Estimates for ideal, clean interfaces

MoSi<sub>2</sub> (001) [I4/mmm]/Cr (110) [Im-3m] by ML-estimated r²SCAN+rVV10 -> work of separation per unit area 3.8 J m⁻²
film of Nb (110) on RuB<sub>2</sub> (110) by ML-estimated r²SCAN+rVV10 (remark: this method has passed no lab check, and failed one on pairs that react) -> interface separation energy 5 J m⁻²
HfIr<sub>3</sub> (111) [Pm-3m]/Pd (100) [Fm-3m] by ML-estimated r²SCAN+rVV10 -> work of separation per unit area 4.5 J m⁻²
I4/mcm Hf2Ge(101) on P63/mmc Tb(0001) by ML-estimated r²SCAN+rVV10 -> work of separation per unit area 3 J m⁻²
Mo<sub>2</sub>C (101) [Pbcn]/Nb (110) [Im-3m] by ML-estimated r²SCAN+rVV10 -> work of separation per unit area 4.8 J m⁻²
ScAlN<sub>2</sub> (100) [Pmc2<sub>1</sub>] [wurtzite (11-20)]/CdP<sub>2</sub> (110) [Pna2<sub>1</sub>] by ML-estimated r²SCAN+rVV10 -> work of separation per unit area 1 J m⁻²
P6/mmm ThNi2(10-10) on Pm-3m ZrRh3(100) by ML-estimated r²SCAN+rVV10 -> work of separation per unit area 5.1 J m⁻²
Cu<sub>2</sub>CdGeTe<sub>4</sub> (110) [I-42m]/CsGeI<sub>3</sub> (11-20) [R3m] by ML-estimated r²SCAN+rVV10 -> work of separation per unit area 0.3 J m⁻²
Nb<sub>2</sub>B<sub>3</sub> (010) [Cmcm]/ScGe (111) [Cmcm] by ML-estimated r²SCAN+rVV10 -> work of separation per unit area 3.1 J m⁻²
TaN (11-20) [P-62m]/LaCd (110) [Pm-3m] by ML-estimated r²SCAN+rVV10 -> work of separation per unit area 2.5 J m⁻²
NiMnSb (110) [F-43m]/Cu<sub>2</sub>ZnSiTe<sub>4</sub> (110) [I-42m] by ML-estimated r²SCAN+rVV10 (remark: this method failed a lab check: work of separation) -> work of separation per unit area 1.3 J m⁻²
WN (0001) [P-6m2]/Bi<sub>12</sub>GeO<sub>20</sub> (100) [I23] by ML-estimated r²SCAN+rVV10 (remark: this method failed a lab check: work of separation) -> work of separation per unit area 2.7 J m⁻²
I4/mcm Ni2B(101) on Fm-3m ZrO2(111) by ML-estimated r²SCAN+rVV10 (remark: this method failed a lab check: work of separation) -> work of separation per unit area 1.5 J m⁻²
PdCu<sub>3</sub> (100) [Pm-3m]/Ba<sub>4</sub>Sb<sub>2</sub>O (001) [I4/mmm] by ML-estimated r²SCAN+rVV10 (remark: this method failed a lab check: work of separation) -> work of separation per unit area 1.5 J m⁻²
Mo<sub>2</sub>B (101) [I4/mcm]/La (0001) [P6<sub>3</sub>/mmc] by ML-estimated r²SCAN+rVV10 -> work of separation per unit area 3.3 J m⁻²
FePd (101) [P4/mmm]/NbBO<sub>4</sub> (110) [I4<sub>1</sub>/amd] by ML-estimated r²SCAN+rVV10 (remark: this method failed a lab check: work of separation) -> work of separation per unit area 1.7 J m⁻²